Machine-learning estimates, not calculations

## trigonal lanthanum oxysulfide (011̄1) deposited on trigonal AgScSe₂(101̄4)
estimated r2SCAN+rVV10 results
ideal work of separation (W_sep): 1 J/m2

## tetragonal calcium hydride bromide (001) deposited on hexagonal zinc oxide (101̄0)
estimated r2SCAN+rVV10 results
ideal work of separation (W_sep): 0.35 J/m2

## beryllium(0001) coating on rutile-structured titanium dioxide (110)
estimated r2SCAN+rVV10 results
remark: this method failed a lab check: a work of adhesion's change between two substrates
separation work: 1.71 J/m2

## Cu3Au(111) on V2C(110) (ζ-Fe2N structure)
estimated r2SCAN+rVV10 results
remark: this method has passed no lab check, and failed one on pairs that react
separation work: 3.31 J/m2

## P63/mmc NbSe2(0001) on F-43m ZrCoBi(110)
estimated r2SCAN+rVV10 results
remark: this method failed a lab check: work of separation
ideal work of separation (W_sep): 1.5 J/m2

## cubic magnesium oxide (100) deposited on cubic NdPdBi(100)
estimated r2SCAN+rVV10 results
ideal work of separation (W_sep): 0.64 J/m2

## hexagonal SrPd₅(101̄0) deposited on tetragonal Ta₃B₂(111)
estimated r2SCAN+rVV10 results
ideal work of separation (W_sep): 4.78 J/m2

## orthorhombic magnesium dititanate (110) deposited on orthorhombic zirconia(100)
estimated r2SCAN+rVV10 results
ideal work of separation (W_sep): 1.6 J/m2

## orthorhombic iridium monosilicide (010) deposited on monoclinic Sr₂Ru₃O₁₀(100)
estimated r2SCAN+rVV10 results
ideal work of separation (W_sep): 2.88 J/m2

## orthorhombic CaAg(010) deposited on tetragonal yttrium phosphate (110)
estimated r2SCAN+rVV10 results
remark: this method failed a lab check: work of separation
ideal work of separation (W_sep): 0.92 J/m2

## orthorhombic barium metasilicate (001) deposited on monoclinic Ag₂ZnSiO₄(010)
estimated r2SCAN+rVV10 results
ideal work of separation (W_sep): 1.13 J/m2

## cubic yttrium monoselenide (100) deposited on tetragonal titanium aluminide (001)
estimated r2SCAN+rVV10 results
ideal work of separation (W_sep): 2.47 J/m2

## cubic PtSn₂(111) deposited on trigonal praseodymium(III) oxide (0001)
estimated r2SCAN+rVV10 results
remark: this method failed a lab check: work of separation
ideal work of separation (W_sep): 0.74 J/m2

## tetragonal Zr₃Te(101) deposited on trigonal magnesium bromide (0001)
estimated r2SCAN+rVV10 results
remark: this method failed a lab check: work of separation
ideal work of separation (W_sep): 0.42 J/m2

## tetragonal V₃S(110) deposited on tetragonal Na₄OI₂(001)
estimated r2SCAN+rVV10 results
remark: this method failed a lab check: work of separation
ideal work of separation (W_sep): 0.42 J/m2

## hexagonal niobium nitride (101̄1) deposited on cubic lithium telluride (111)
estimated r2SCAN+rVV10 results
remark: this method failed a lab check: work of separation
ideal work of separation (W_sep): 1.56 J/m2

## rhombohedral trinickel diselenide (101̄1) deposited on cubic YIr₂(100)
estimated r2SCAN+rVV10 results
ideal work of separation (W_sep): 2.26 J/m2

## tetragonal Zr₃Te(101) deposited on hexagonal terbium(101̄1)
estimated r2SCAN+rVV10 results
ideal work of separation (W_sep): 2.42 J/m2

## titanium disilicide (010) [Cmcm] deposited on rhombohedral barium hexafluorostannate (101̄0)
estimated r2SCAN+rVV10 results
remark: this method failed a lab check: work of separation
ideal work of separation (W_sep): 1.9 J/m2

## tetragonal niobium tetratelluride (111) deposited on cubic lithium antimonide (111)
estimated r2SCAN+rVV10 results
remark: this method failed a lab check: work of separation
ideal work of separation (W_sep): 0.85 J/m2

## barium(110) coating on V-terminated trivanadium silicide (111)
estimated r2SCAN+rVV10 results
remark: this method has passed no lab check, and failed one on pairs that react
separation work: 1.75 J/m2

## cubic niobium carbide (100) deposited on cubic nickel(100)
estimated r2SCAN+rVV10 results
ideal work of separation (W_sep): 3.18 J/m2

## orthorhombic YGe₃(001) deposited on cubic germanium(111)
estimated r2SCAN+rVV10 results
remark: this method failed a lab check: work of separation
ideal work of separation (W_sep): 1.98 J/m2

## Im-3m W(110) on R-3m Pt3Te4(0001)
estimated r2SCAN+rVV10 results
ideal work of separation (W_sep): 2.12 J/m2

## cubic Pd₃Sn(111) deposited on trigonal magnesium chloride (0001)
estimated r2SCAN+rVV10 results
remark: this method failed a lab check: work of separation
ideal work of separation (W_sep): 0.29 J/m2

## Pnma GdGaO3(100) on Cmc21 Zn2PN3(100)
estimated r2SCAN+rVV10 results
ideal work of separation (W_sep): 1.22 J/m2

## P-3m1 SrMg2N2(0001) on P4/nmm BiOF(001)
estimated r2SCAN+rVV10 results
ideal work of separation (W_sep): 0.75 J/m2

## tetragonal TiGa₃(101) deposited on rhombohedral Mo₃Te₄(011̄2)
estimated r2SCAN+rVV10 results
ideal work of separation (W_sep): 1.44 J/m2

## cubic BaMoO₃(100) deposited on cubic thorium dioxide (110)
estimated r2SCAN+rVV10 results
remark: this method failed a lab check: work of separation
ideal work of separation (W_sep): 1.74 J/m2

## lanthanum(111) coating on corundum-structured alumina(112̄0)
estimated r2SCAN+rVV10 results
remark: this method failed a lab check: a work of adhesion's change between two substrates
separation work: 1.62 J/m2

## hexagonal Nb₃Te₄(101̄0) deposited on orthorhombic scandium monogermanide (111)
estimated r2SCAN+rVV10 results
ideal work of separation (W_sep): 1.28 J/m2

## Fm-3m NdTe(100) on R-3m RbTmO2(0001)
estimated r2SCAN+rVV10 results
remark: this method failed a lab check: work of separation
ideal work of separation (W_sep): 0.23 J/m2